Estimates for ideal, clean interfaces

Calculations on a cubic CsCl(110)/tetragonal LaCuOSe(102) stack with ML-predicted r2SCAN+rVV10 yield a work of interfacial separation of 0.6 J m-2.
Calculations on a hexagonal ZrB2(11-20)/hexagonal LaCu2(0001) stack with ML-predicted r2SCAN+rVV10 yield a work of interfacial separation of 3.3 J m-2.
With ML-predicted r2SCAN+rVV10, we obtain for Pm-3m SrHg(111) on P3121 AlPO4(0001) (remark: this method failed a lab check: work of separation) a work of interfacial separation of 1.9 J m-2.
With ML-predicted r2SCAN+rVV10, we obtain for a tetragonal TaRu(101)/face-centered cubic Rh(100) stack a work of interfacial separation of 5.6 J m-2.
With ML-predicted r2SCAN+rVV10, we obtain for a hexagonal MoP(10-10)/tetragonal YB4(001) stack a work of interfacial separation of 3.1 J m-2.
With ML-predicted r2SCAN+rVV10, we obtain for a rhombohedral Ba2NF(01-12)/cubic ThO2(111) stack a work of interfacial separation of 0.3 J m-2.
With ML-predicted r2SCAN+rVV10, we obtain for an orthorhombic Na2PtO2(011)/monoclinic V2O5(001) stack a work of interfacial separation of 1 J m-2.
With ML-predicted r2SCAN+rVV10, we obtain for a tetragonal Mo2N(100)/hexagonal Hf5Si3(10-11) stack a work of interfacial separation of 3.5 J m-2.
With ML-predicted r2SCAN+rVV10, we obtain for a hexagonal PtSb(10-10)/GdFeO3-type SrRuO3(010) stack a work of interfacial separation of 1.1 J m-2.
With ML-predicted r2SCAN+rVV10, we obtain for an orthorhombic BaAg2(011)/cubic SrO(100) stack (remark: this method failed a lab check: work of separation) a work of interfacial separation of 0.5 J m-2.
With ML-predicted r2SCAN+rVV10, we obtain for a β-Co(110)/hexagonal ZnO(10-10) stack (remark: this method failed a lab check: work of separation) a work of interfacial separation of 1.7 J m-2.
With ML-predicted r2SCAN+rVV10, we obtain for Sc(0001) on TaN-ended TaN(10−11) (tungsten carbide structure) (remark: this method has passed no lab check, and failed one on pairs that react) a work of separation (WoS) of 4.2 J m-2.